Predictions of a model fitted to DFT:

Compound & Symmetry & Functional & Remark & Result \\
\hline
amorphous 41.8Nb$_{2}$O$_{5}$–27SnO$_{2}$–19.9ZrO$_{2}$–11.3GeO$_{2}$ (mol%) & - & ML-r²SCAN+rVV10 & a learned potential made the glass & density ρ 4.84 g/cc \\
Tl (0001) on a LiAlO$_{2}$ (100) substrate & - & ML-r²SCAN+rVV10 with HSE06 band edges & - & electron barrier height 2.02 eV \\
LiTcO4 & P-1 & ML-r²SCAN & - & ΔH$_{f}$ -1.81 eV atom⁻¹ \\
VRb$_{2}$Te$_{3}$ & P$\bar{1}$ & ML-r²SCAN+rVV10 & - & lattice contribution to the thermal conductivity at 300 K (directional average, single isotope per element, r2SCAN + BTE) 0.43 W/m-K \\